# Output of a DFT surrogate (not calculations)

[ML-r2SCAN meta-GGA] a-W53Hf45Ta2 (remark: a learned potential made the glass): formation energy = 0.25 eV/atom
[ML-r2SCAN meta-GGA] amorphous Zr42W39Al19 (remark: a learned potential made the glass): formation energy = 0.08 eV/atom
[ML-r2SCAN+rVV10] amorphous Zr62Al38 oxynitride with 54% N (remark: a learned potential made the glass): formation energy = -2.38 eV/atom
[ML-r2SCAN+rVV10] amorphous Sn34W31In30Ga5 oxide (remark: a learned potential made the glass): formation energy = -1.95 eV/atom
[ML-r2SCAN+rVV10] melt-quenched amorphous Si0.33Pb0.27La0.26Al0.14O1.19N0.227 (remark: a learned potential made the glass): formation energy = -2.66 eV/atom
[ML-r2SCAN meta-GGA] a-Co71Ta24Ga5 (remark: a learned potential made the glass): formation energy = 0.03 eV/atom
[ML-r2SCAN+rVV10] melt-quenched amorphous 72TiO2·28ZrO2 (remark: a learned potential made the glass): formation energy = -3.41 eV/atom
[ML-r2SCAN meta-GGA] amorphous Zr66Si20Ta14 (remark: a learned potential made the glass): formation energy = -0.26 eV/atom